These calculated values have been blurred a little, so none is exact

Crystal	System	Functional	Binding energy with pair and constituents neutral [eV]
polar orthorhombic HfO2	Sc in place of one Hf atom paired with a vacant O site	approximate HSE06	3.9